Estimates, from a fitted model

Columns: ML-estimated formation enthalpy [eV per atom]; ML-estimated incompressibility [GPa]; ML-estimated thermal conductivity κ [W m⁻¹ K⁻¹]; ML-estimated Debye temperature θ_D [K]
Sb2Mg | -0.27, 34.5, 3.30, 208
SiPt5 | -0.32, 255, 17.5, 233
K3LiMo2O8 | -2.2, 28.6, 1.67, 280
Os3La5N9 | -1.1, 167, 5.2, 363
Ag2MgSnS4 (I-42m) | -0.65, 52, 0.97, 227
In0.84Se0.7Te0.3 | -0.54, 32.0, 0.63, 173
Si3As | -0.08, 66, 16.7, 418
Ga5AgTe8 (P-42m, #111) | -0.41, 35.3, 1.73, 197